Approximate values: calculated results with some random noise added.

Checked the approximate HSE migration barrier for 3D percolation for Sb migration by the interstitial mechanism in CaF2 (Fm-3m, fluorite-type, charge -1) (remark: The lowest form's or the saddle's largest moves, in the smaller cell and then in HSE06, add up to over 0.8 Å, so HSE06's value is less sure) and got 0.6 eV.
We report the approximate r²SCAN max. E$_{TS}$ over solute jumps for Re migration by the vacancy mechanism in NiSi2 (Fm-3m, fluorite-type, on Ni's site, paired with a vacancy of Ni) (remark: The final single points moved r2SCAN's barrier by +0.30 eV, so it depends on the k-points, or on which electronic state a run finds; In r2SCAN the search met a form with two or more host atoms on other elements' sites, 2.6 eV under the path's top; The r2SCAN search in 96 sites also met a path whose top is at only about 2.8 eV) as about 4.80 eV.
The approximate r²SCAN with HSE06 band edges number for the barrier height Φ$_{Bp}$ of a ZrCr$_{2}$ contact to F-terminated diamond(111) (remark: this method failed its lab check) is about 4.92 eV.
With the approximate r²SCAN functional, the interface segregation energy with respect to a bulk-like site in GaN for the AlN/GaN(0001) heterojunction with an interfacial O_N defect (0.71×10¹⁴ per cm²) works out to 0.23 eV.
In approximate HSE, the pairing energy for E$_{F}$ at the VBM (positive means attraction) associated with a $\mathrm{Sn_{In}}$-$\mathrm{Sn_{In}}$ pair in CuAu-I ordered InGaAs$_{2}$ (P$\bar{4}$m2, No. 115, an ordered alloy) (remark: Sn_In–Sn_In(+2) can rearrange into a lower defect) is -0.20 eV.
If approximate r²SCAN+rVV10 with HSE06 band edges is used for monolayer SrFI stacked on monolayer Mo$_{0.5}$W$_{0.5}$S$_{2}$ (remark: this method failed a lab check: barrier for holes), the resulting barrier height for holes going from Mo$_{0.5}$W$_{0.5}$S$_{2}$ to SrFI is 1.6 eV.
Note on S in place of As at the interface of Al0.5Ga0.5As on GaAs(001) (1.56×10¹⁴ per cm²): interface segregation energy with respect to a bulk-like site in GaAs with approximate HSE is -0.18 eV.
The approximate HSE result for the migration barrier for 3D percolation of migration of the argon interstitial in zinc blende GaSb (net charge 0) is 1.64 eV.
Within the approximate HSE approximation, the pairing energy for neutral pair from neutral constituents (positive means attraction) for Ge on C's site next to N on C's site in C (Fd-3m) takes the value 0.8 eV.
